Estimated by a model fitted to DFT

When ZrSi(001) [Cmcm]/AlInN₂(100) [Pmc2₁] [wurtzite (11-20)] is calculated with ML-estimated r2SCAN+rVV10 (remark: this method failed a lab check: work of separation), the interfacial work of separation is 2.32 J/m².